These calculated values have been blurred a little, so none is exact

We ran approximate HSE06 on C on the Si site paired with a F atom at an interstitial site in 4H-SiC (remark: the host may rearrange around C_Si–F_i(+1); C_Si–F_i can rearrange into a lower defect) and found that its depth of the +1/-1 level below the CBM is 1.36 eV.